| compound | space group | case | theory | remark | result |
|---|---|---|---|---|---|
| Al3Sc(111) on BaWO4(001) (scheelite structure) | - | - | ML-r2SCAN+rVV10 | this method failed a lab check | ideal work of separation (W_sep) 0.70 J/m2 |
| triclinic F12 Fr1 Hf2 Tl1 Zn1 | P-1 | - | ML-DFT-r2SCAN | - | electron effective mass m* 1.54 m₀ |
| InAs/Hg0.25Cd0.25Mg0.5S0.4375Se0.5625 interface on InP(001) | - | - | ML-HSE06 + spin-orbit coupling | this method failed a lab check | conduction band discontinuity ΔE_c (positive if higher in the second layer) 0.40 eV |
| amorphous Hf0.73Si0.27O0.959N0.694 | - | - | ML-r2SCAN+rVV10 | a learned potential made the glass | gravimetric density 8.22 g/cc |
| Ge23Sb14Ag53Ti10 glass | - | - | ML-r2SCAN with HSE06's shift | a learned potential made the glass; this method failed a lab check | estimated Tauc optical gap 1.39 eV |
| (102) orthorhombic H2 N1 Ni4 surface | Pccm | - | ML-DFT-r2SCAN | - | surface energy σ 1.26 J/m2 |
| tetragonal BaWO4 (001)/rhombohedral NaHoS2 (10-14) junction | - | - | ML-r2SCAN+rVV10 with HSE06 band edges | 4f levels left out | valence band discontinuity ΔE_v (positive if higher in the film) -2.77 eV |
| triclinic Cr1 Cu6 Sc1 Si3 W1 | P-1 | - | ML-DFT-r2SCAN | - | ħω_p 2.15 eV |
| (001) tetragonal Ge1 Hg1 Na2 S4 surface | I-42m | from the bulk band edges | ML-DFT-HSE06 | - | IP 5.10 eV |
| rhombohedral C12H8Cl4N2 | R-3 | - | ML-r2SCAN+rVV10 | - | estimated bandgap energy 2.99 eV |
| rhombohedral Al5 Fe3 Mg4 O16 | R32 | - | ML-DFT-HSE06 | without LO-TO splitting | highest Γ-point phonon frequency 765 cm^-1 |
| Nb3Pb on ZnTe(001) | - | - | ML-r2SCAN with HSE06 band edges | this method failed a lab check | n-type Schottky barrier height 1.29 eV |